Within ML-hybrid DFT (HSE06), a Cu-site vacancy in YCuOSe in P4/nmm (remark: further charges may be stable) is found to have a transition level above valence band (0/-1) of 0.0 eV. FrNaPbF6 in P312 was studied in ML-DFT (r2SCAN), where its electronic permittivity equals 2.0. KNaLiAs in Amm2 was studied in ML-DFT (r2SCAN), where its formation energy equals -0.6 eV per atom. Te migration by the interstitial mechanism in BiSc4Te3 in P63/mmc (path: the easiest) was studied in ML-r2SCAN+rVV10 on a learned potential's paths, where its migration barrier equals 0.6 eV.